Estimated by a model fitted to DFT

According to ML-predicted r2SCAN+rVV10, a cubic MgAg(100)/cubic OsSi(100) junction (remark: this method failed a lab check: work of separation) has a separation work of 3.28 J m⁻².